1. HfB2(11-20)/RbHoS2(11-20) stack: ML-r²SCAN+rVV10 with HSE06 band edges (remark: this method failed a lab check; 4f levels left out) Schottky barrier Φ_n 0.75 eV
2. Ca2Ge5Hf5O25Sr3 [Cc]: ML-DD-r²SCANH with spin-orbit coupling estimated VBM–CBM gap 7.21 eV
3. C8Fe3Mn3O24Pb2 [P21/m]: ML-r²SCAN+U, with HSE06's ε∞ static dielectric constant κ 13.8
4. GaIn3P4 [P-43m], phosphorus self-interstitial (P_i): ML-hybrid DFT (HSE06) (remark: further charges may be stable) ε(0/+1) − E_v 1.02 eV